# Learned estimates of DFT results for real and hypothetical materials (not simulated directly)

We ran ML-DFT-r2SCAN on Ru₁₅Cu₃CoGaSc₁₉ [Pmmm] and found that its shear modulus is 62 GPa. We ran ML-DFT-r2SCAN on SnSi₃ [P2₁/c] and found that its shear modulus is 48.9 GPa.